Estimated by a model fitted to DFT

Within ML-predicted HSE06, interstitial Co beside Ga replacing an O atom in bixbyite Y2O3 (remark: shallow levels aren't counted) is found to have a E(0/-1) − E_VBM of 4.6 eV.

Within ML-estimated HSE06, the 1NN complex of an extra O atom between lattice sites with Se substituting for O in alpha-Al2O3 in R-3c (remark: shallow levels aren't counted) is found to have a location of ε(+4/+3) above the valence band edge of 0.27 eV.

Within ML-HSE06, a vacant Ga site directly beside an interstitial Li atom in beta-Ga2O3 in C2/m (remark: shallow levels aren't counted) is found to have a 0/-1 level, VBM-referenced of 1.33 eV.

Within estimated HSE06, Ti on Si's site next to interstitial Cu in 4H-SiC (remark: shallow levels aren't counted) is found to have a transition level above valence band (0/-1) of 2.67 eV.

Within ML-HSE06, one Zn atom in place of a host Ca atom with W occupying one Ca site as its nearest neighbour in CaF2 in Fm-3m (remark: shallow levels aren't counted) is found to have a transition level above valence band (-1/-2) of 7.95 eV.

Within ML-predicted HSE06, the Ni_C-Si_C complex in cubic diamond (C) (remark: shallow levels aren't counted) is found to have a +1/0 thermodynamic level (from VBM) of 1.12 eV.

Within estimated HSE06, a complex of a F_As substitution and a zirconium atom occupying a gallium site in zinc-blende GaAs in F-43m (remark: shallow levels aren't counted) is found to have a ε(+3/+1) − E_V of 0.26 eV.

Within estimated HSE06, the Ga_O-Hf_Mg pair in rock-salt MgO (remark: shallow levels aren't counted) is found to have a ε(+7/+5) above the valence band maximum of 0.76 eV.

P on O's site next to Si on Zr's site in HfZrO4 in Pc (an ordered alloy) was studied in ML-estimated HSE06 (remark: shallow levels aren't counted), where its +1/-1 level relative to the VBM equals 2.86 eV.

Within ML-predicted HSE06, Ga on Zr's site next to interstitial Li in monoclinic ZrO2 (remark: shallow levels aren't counted) is found to have a transition level above valence band (0/-2) of 5.13 eV.

Within ML-predicted HSE06, a complex of a Fe_Hf substitution and substitutional N on the O sublattice in monoclinic HfO2 (remark: shallow levels aren't counted) is found to have a transition level above valence band (+4/+3) of 0.61 eV.

Within estimated HSE06, a La_Mo substitution paired with Ta at a Mo site in molybdenite (MoS2) in P63/mmc (remark: shallow levels aren't counted) is found to have a ε(+1/0) above the valence band maximum of 0.03 eV.

C on the Ga site next to a F_N substitution in wurtzite GaN in P63mc was studied in estimated HSE06 (remark: shallow levels aren't counted), where its +1/0 level, VBM-referenced equals 3.17 eV.

Within ML-predicted HSE06, a complex of a V_O vacancy and a sodium atom at an interstitial site in hexagonal La2O3 (remark: shallow levels aren't counted) is found to have a transition level above valence band (-2/-3) of 5.3 eV.

The Mn interstitial as a nearest neighbour of an interstitial Li atom in wurtzite AlN was studied in estimated HSE06 (remark: shallow levels aren't counted), where its transition level above valence band (0/-1) equals 5.48 eV.

Within surrogate HSE06, the Ni_Si-Fe_i complex in hafnon, HfSiO4 (remark: shallow levels aren't counted) is found to have a (0/-1) level measured from the valence band maximum of 3.68 eV.